Estimated by a model fitted to DFT

We ran ML-HSE06 on interstitial copper diffusion in Al2O3 (C2/m) (θ-phase, charge +2) and found that its migration barrier is 0.32 eV.
We ran surrogate HSE06 on Ag on Ga's site next to W on Ga's site in wurtzite GaN (remark: shallow levels aren't counted) and found that its +1/0 ionization level above the VBM is 1.87 eV.
When O on the C sublattice and an extra Ni atom between lattice sites side by side in 4H-SiC (P63mc) is calculated with ML-predicted HSE06 (remark: shallow levels aren't counted), the thermodynamic charge transition level (+2/+1) from the valence band is 1.47 eV.
We ran ML-predicted HSE06 on the first-neighbour pair formed by the Hf_In substitutional defect and P on the In sublattice in ZB InP (remark: shallow levels aren't counted) and found that its ε(+2/+1) referenced to the valence band edge is 0.64 eV.
We ran surrogate r2SCAN on Sn interstitial in charge state 0 in LiTaO3 (rhombohedral) and found that its migration barrier is 0.76 eV.
When palladium in place of one silicon atom next to tellurium replacing a silicon atom in silicon is calculated with estimated HSE06 (remark: shallow levels aren't counted), the +2/+1 charge-state transition energy above the VBM is 0.25 eV.
We ran surrogate HSE06 on a complex of selenium in place of one phosphorus atom and an yttrium atom occupying a gallium site in zinc-blende GaP and found that its binding energy (Fermi level at the valence band's top) is 0.13 eV.
When hafnium in place of one beryllium atom paired with zinc on the beryllium site in wurtzite BeO (P63mc) is calculated with surrogate HSE06, the complex binding energy for total charge -4 is 0.11 eV.
When a complex of Lu at a Hf site and Re on the Hf site in HfO2 (Pca21) is calculated with surrogate HSE06, the fixed-charge binding energy for Lu_Hf(-1) + Re_Hf(0) → Lu_Hf–Re_Hf(-1) is 0.09 eV.
When substitutional Ag on the Si sublattice diffusing with a Si vacancy in fluorite-type CoSi2 is calculated with ML-predicted r2SCAN, the migration energy is 1.86 eV.
When the 1NN complex of substitutional Si on the N site with one Ga atom in place of a host N atom in β-Si3N4 is calculated with ML-HSE06 (remark: shallow levels aren't counted), the E_C − ε(+1/0) is 2.83 eV.
We ran estimated HSE06 on the Fe_Si-V_O pair in alpha-quartz SiO2 and found that its pair binding energy (Fe_Si(0) + v_O(+2) → Fe_Si–v_O(+2)) is 1.48 eV.
We ran estimated r2SCAN on tungsten hopping via vacancies in NiSi2 (Fm-3m) (fluorite-type, on Ni's site, paired with a vacancy of Ni) and found that its energy barrier for diffusion (excluding formation) is 3.3 eV.
We ran ML-HSE06 on Sn at a Ge site next to interstitial Co in Ge-I and found that its binding energy (positive if they attract) (Sn_Ge(0) + Co_i(+1) → Sn_Ge–Co_i(+1)) is -0.02 eV.
When the Ge_Zn-V_Zn pair in the 0 charge state in zinc-blende ZnTe is calculated with estimated r2SCAN, the diffusion barrier is 1.7 eV.
We ran ML-estimated r2SCAN on Sb interstitial, q = +1 in In2O3 (bixbyite) and found that its migration barrier is 1.09 eV.
We ran estimated HSE06 on an extra, interstitial N atom beside a Ge atom occupying an Y site in bixbyite Y2O3 and found that its binding energy of the pair in charge state -2 is 0.96 eV.
When the Al_Zr-Mn_i pair in monoclinic ZrO2 is calculated with surrogate HSE06 (remark: shallow levels aren't counted), the location of ε(-1/-2) above the valence band edge is 4.92 eV.
When F at an O site paired with a N atom at an interstitial site in alpha-SnO (P4/nmm) is calculated with estimated HSE06, the charge-conserving binding energy for F_O(+1) + N_i(-1) → F_O–N_i(0) is 0.57 eV.
We ran ML-r2SCAN on migration of interstitial Mn in SiGe (F-43m) (ordered zinc-blende, charge +3) and found that its migration energy is 0.83 eV.
When Y on the Zr sublattice adjacent to one Ba atom in place of a host Zr atom in HfZrO4 (Pc) (an ordered alloy) is calculated with ML-predicted HSE06, the complex binding energy, Ba_Zr(-2) + Y_Zr(-1) → Ba_Zr–Y_Zr(-3) is -0.27 eV.
We ran ML-estimated HSE06 on a C atom at an interstitial site beside Cu replacing a Ga atom in β-Ga2O3 and found that its stabilization energy of the pair in Cu_Ga(0) + C_i(+2) → Cu_Ga–C_i(+2) is 1.17 eV.
We ran ML-HSE06 on Ta atom at an interstitial site in charge state +5 in zircon, ZrSiO4 and found that its energy barrier for diffusion (excluding formation) is 1.12 eV.
We ran ML-predicted HSE06 on a Cu_In substitution next to substitutional yttrium on the gallium sublattice in CuAu-I ordered InGaAs2 (P-4m2) (an ordered alloy) and found that its binding energy (positive if they attract) (Cu_In(0) + Y_Ga(0) → Cu_In–Y_Ga(0)) is 0.25 eV.
We ran ML-estimated HSE06 on one C atom in place of a host O atom in the first coordination shell of Be at a site normally held by Si in HfSiO4 (I41/amd) and found that its binding energy at E_F = mid-gap is 1.43 eV.
When Pd_Pt + V_Pt complex in Pt (fcc) is calculated with ML-r2SCAN, the diffusion barrier is 1.43 eV.
We ran ML-estimated HSE06 on substitutional Cl on the O site directly beside the C_O substitutional defect in wurtzite ZnO (P63mc) (remark: shallow levels aren't counted) and found that its +3/+1 thermodynamic level below the CBM is 2.17 eV.
When the Cl_O-Cl_O complex in cuprite (Cu2O) is calculated with estimated HSE06, the binding energy when E_F lies at mid-gap is -0.09 eV.
When the nearest-neighbour configuration of a single As vacancy and the Li_i defect in zinc-blende GaAs is calculated with estimated HSE06, the binding energy of the complex formed via v_As(+1) + Li_i(+1) → v_As–Li_i(+2) is 0.24 eV.